A fitted model's guesses for possibly hypothetical materials.

Task: estimate the ML-r2SCAN meta-GGA result for RuZn (space group I4mm) (remark: without LO-TO splitting).
Answer: highest zone-center phonon 254 cm-1

Q: What does ML-r2SCAN meta-GGA give for Mg2Be3HgTe4O14 (space group I4mm, tetragonal) (remark: without LO-TO splitting)?
A: The highest zone-center phonon is 986 cm-1.

Q: What does ML-r2SCAN+rVV10 give for the manganese cadmium mercury sulfide Mn8Cd21Hg3S32 (space group Pna2_1, orthorhombic) (remark: without LO-TO splitting)?
A: The highest zone-center phonon is 336 cm-1.

Q: What does ML-r2SCAN+U give for C13H20O7 (space group Pmm2, orthorhombic) (remark: without LO-TO splitting)?
A: The highest zone-center phonon is 3218 cm-1.

Task: estimate the ML-r2SCAN meta-GGA result for the calcium germanide Ca5Ge3 (space group C2/c, monoclinic) (remark: without LO-TO splitting).
Answer: highest zone-center phonon 244 cm-1

Task: estimate the ML-HSE06 hybrid DFT result for the aluminum niobium oxide AlNbO4 (space group C2/m, monoclinic) (remark: without LO-TO splitting).
Answer: highest zone-center phonon 970 cm-1

Task: estimate the ML-r2SCAN meta-GGA result for NH4ZnBr3 (space group P1) (remark: without LO-TO splitting).
Answer: highest zone-center phonon 3575 cm-1

Q: What does ML-r2SCANh give for Sn2GeSe4 (space group I-4, tetragonal) (remark: without LO-TO splitting)?
A: The highest zone-center phonon is 261 cm-1.

Task: estimate the ML-r2SCAN+U result for the bismuth calcium vanadium oxide BiCaVO5 (space group P-1, triclinic) (remark: without LO-TO splitting).
Answer: highest zone-center phonon 897 cm-1

Q: What does ML-r2SCAN0 give for NdAlO3 (space group Pnma) (remark: without LO-TO splitting)?
A: The highest zone-center phonon is 786 cm-1.

Q: What does ML-r2SCAN meta-GGA give for Er7Si8RuPt7 (space group I2_13, cubic) (remark: without LO-TO splitting)?
A: The highest zone-center phonon is 411 cm-1.

Task: estimate the ML-r2SCAN meta-GGA result for Ba2AuP2 (space group C2/m) (remark: without LO-TO splitting).
Answer: highest zone-center phonon 319 cm-1

Task: estimate the ML-r2SCAN meta-GGA result for HfZr3Si8O24 (space group Cm, monoclinic) (remark: without LO-TO splitting).
Answer: highest zone-center phonon 1202 cm-1

Task: estimate the ML-PBE0 result for ABW-type LiZnPO4·H2O (remark: without LO-TO splitting).
Answer: highest zone-center phonon 3721 cm-1

Task: estimate the ML-PBE0 result for CaPbIn2O6 (space group R3) (remark: without LO-TO splitting).
Answer: highest zone-center phonon 591 cm-1

Q: What does ML-r2SCAN meta-GGA give for NaCaVO4 (space group P212121) (remark: without LO-TO splitting)?
A: The highest zone-center phonon is 916 cm-1.

Task: estimate the ML-r2SCAN meta-GGA result for stannite-type Cu2FeSnSe4 (remark: without LO-TO splitting).
Answer: highest zone-center phonon 235 cm-1

Task: estimate the ML-r2SCAN meta-GGA result for the aluminum oxide Al12O17 (space group Cmcm, orthorhombic) (remark: without LO-TO splitting).
Answer: highest zone-center phonon 948 cm-1

Task: estimate the ML-r2SCAN meta-GGA result for BeGe2Si3As2 (space group P-4m2, tetragonal) (remark: without LO-TO splitting).
Answer: highest zone-center phonon 538 cm-1

Q: What does ML-HSE06 hybrid DFT give for SrSn(SbO4)2 (space group C2/m, monoclinic) (remark: without LO-TO splitting)?
A: The highest zone-center phonon is 797 cm-1.

Q: What does ML-r2SCAN meta-GGA give for the barium iridium vanadium oxide BaIrV2O8 (space group P-3, trigonal) (remark: without LO-TO splitting)?
A: The highest zone-center phonon is 934 cm-1.

Task: estimate the ML-r2SCAN meta-GGA result for the sodium tantalum niobium oxide Na3TaNb2O6 (space group P-6m2, hexagonal) (remark: without LO-TO splitting).
Answer: highest zone-center phonon 697 cm-1

Q: What does ML-B3LYP give for the barium holmium tantalum oxide Ba2HoTaO6 (space group Fm-3m, cubic) (remark: without LO-TO splitting)?
A: The highest zone-center phonon is 839 cm-1.

Q: What does ML-r2SCAN+rVV10 give for the lanthanum yttrium telluride La2YTe3 (space group Immm, orthorhombic) (remark: without LO-TO splitting)?
A: The highest zone-center phonon is 155 cm-1.

Q: What does ML-r2SCANh give for SrAg2SiSe4 (space group I222, orthorhombic) (remark: without LO-TO splitting)?
A: The highest zone-center phonon is 417 cm-1.

Q: What does ML-r2SCAN meta-GGA give for LaAgOSe (space group P4/nmm) (remark: without LO-TO splitting)?
A: The highest zone-center phonon is 439 cm-1.

Q: What does ML-r2SCAN meta-GGA give for Ca8Mg9Be3As2S17 (space group R3m, rhombohedral) (remark: without LO-TO splitting)?
A: The highest zone-center phonon is 536 cm-1.

Task: estimate the ML-r2SCAN meta-GGA result for the lead platinum sulfide PbPtS2 (space group Pmna, orthorhombic) (remark: without LO-TO splitting).
Answer: highest zone-center phonon 400 cm-1

Task: estimate the ML-r2SCAN+U result for MgTiRu4O12 (space group C2/c) (remark: without LO-TO splitting).
Answer: highest zone-center phonon 759 cm-1

Q: What does ML-r2SCAN meta-GGA give for intermetallic Cu2Fe (space group I4/mmm, tetragonal) (remark: without LO-TO splitting)?
A: The highest zone-center phonon is 266 cm-1.

Task: estimate the ML-r2SCAN meta-GGA result for the barium zirconium tin oxide Ba3ZrSn2O9 (space group P-3m1, trigonal) (remark: without LO-TO splitting).
Answer: highest zone-center phonon 776 cm-1

Q: What does ML-r2SCAN meta-GGA give for the sodium calcium magnesium fluoride Na2CaMgF6 (space group P2_1/c, monoclinic) (remark: without LO-TO splitting)?
A: The highest zone-center phonon is 519 cm-1.